Estimated by a model fitted to DFT

Compound & Symmetry & Case & Method & Remark & Result \\
\hline
4H-SiC & - & complex of ruthenium substituting for silicon and a hydrogen atom at an interstitial site & estimated HSE06 & shallow levels aren't counted & 0/-1 charge-state transition energy above the VBM 2.17 eV \\
hafnon, HfSiO4 & - & Br_O-Mn_i pair & ML-predicted HSE06 & shallow levels aren't counted & location of ε(+5/+4) above the valence band edge 0.82 eV \\
α-Al2O3 & R-3c & substitutional Li on the Al site next to a single La atom replacing Al & ML-estimated HSE06 & shallow levels aren't counted & transition level for +2/+1 relative to the VBM 0.29 eV \\
zinc-blende InP & - & Ga on P's site next to Sc on In's site & ML-HSE06 & shallow levels aren't counted & (+1/0) level measured from the valence band maximum 0.57 eV \\